| compound | functional | remark | unrelaxed interfacial separation energy per unit area [J m⁻²] |
|---|---|---|---|
| largely disordered Zr3Hf on a-Al2O3, interfacial oxygen 2 nm⁻² | ML-r2SCAN | a learned potential made the glass | 3.61 |